According to an ML model of a dielectric-dependent hybrid + spin-orbit coupling, LaSc0.75In0.25O3/PbTiO3 grown on Ba0.5Pb0.5Zr0.5Ti0.5O3(001) (remark: this method failed a lab check) has a conduction band offset of the second layer with respect to the first layer of -3.0 eV.
At the ML model of a dielectric-dependent hybrid + spin-orbit coupling level, β-Al0.25In0.5Ga1.25O3/β-Al0.5In0.5GaO3 grown on β-Al0.75In0.5Ga0.75O3(−201) (remark: this method failed a lab check) shows a conduction band offset of the second layer with respect to the first layer of 0.1 eV.
According to an ML model of a dielectric-dependent hybrid + spin-orbit coupling, KTa0.5Nb0.5O3/K0.5Ag0.5NbO3 grown on GdScO3(001) (remark: this method failed a lab check) has a conduction band offset of the second layer with respect to the first layer of -0.2 eV.
At the ML model of a dielectric-dependent hybrid + spin-orbit coupling level, KTa0.75Sb0.25O3/Ba0.5Ca0.5TiO3 grown on LaScO3(001) (remark: this method failed a lab check) shows a conduction band offset of the second layer with respect to the first layer of -0.2 eV.